- ML α-In2Se3 (octahedral In down) supported on PtTe2: ML-r²SCAN+rVV10 rigid work of separation 0.35 J m-2
- ML arsenene supported on HfTe2: ML-r²SCAN+rVV10 rigid work of separation 0.22 J m-2
- ML GeSe supported on NiAl (110): ML-r²SCAN+rVV10 rigid work of separation 1.50 J m-2
- ML phosphorene supported on NiTe2: ML-r²SCAN+rVV10 rigid work of separation 0.34 J m-2
- ML BiOBr supported on Ir (100): ML-r²SCAN+rVV10 rigid work of separation 0.71 J m-2
- monolayer α-In2Se3 (tetrahedral In down) on Mg(10-10): ML-r²SCAN+rVV10 rigid work of separation 1.10 J m-2
- ML MoSSe (S side down) supported on Ir (110): ML-r²SCAN+rVV10 rigid work of separation 1.93 J m-2
- monolayer PtS2 on 1T-TaS2: ML-r²SCAN+rVV10 rigid work of separation 0.28 J m-2
- monolayer MoTe2 on ZrSiSe: ML-r²SCAN+rVV10 rigid work of separation 0.31 J m-2
- ML arsenene supported on Y (0001): ML-r²SCAN+rVV10 rigid work of separation 4.03 J m-2
- ML GeS supported on Mo (110): ML-r²SCAN+rVV10 rigid work of separation 4.21 J m-2
- ML α-In2Se3 (tetrahedral In down) supported on Fe (110): ML-r²SCAN+rVV10 rigid work of separation 3.77 J m-2
- ML GaSe supported on CoSi2 (111): ML-r²SCAN+rVV10 rigid work of separation 0.32 J m-2
- monolayer arsenene on IrO2(110): ML-r²SCAN+rVV10 rigid work of separation 2.10 J m-2
- ML Sb2Te3 supported on AuIn2 (111): ML-r²SCAN+rVV10 rigid work of separation 0.51 J m-2
- ML GaS supported on Os (10-10): ML-r²SCAN+rVV10 rigid work of separation 1.32 J m-2
- ML HfS2 supported on Zn (0001): ML-r²SCAN+rVV10 rigid work of separation 0.47 J m-2
- ML SnS supported on IrTe2: ML-r²SCAN+rVV10 rigid work of separation 0.39 J m-2
- ML ZrNCl supported on IrTe2: ML-r²SCAN+rVV10 rigid work of separation 0.22 J m-2
- ML MoTe2 supported on TiSe2: ML-r²SCAN+rVV10 rigid work of separation 0.30 J m-2
- ML α-In2Se3 (octahedral In down) supported on Co (0001): ML-r²SCAN+rVV10 rigid work of separation 2.21 J m-2
- ML HfS2 supported on As (0001): ML-r²SCAN+rVV10 rigid work of separation 0.28 J m-2
- ML GaTe supported on Ag (100): ML-r²SCAN+rVV10 rigid work of separation 0.63 J m-2
- ML GaSe supported on Nb2CS2: ML-r²SCAN+rVV10 rigid work of separation 0.28 J m-2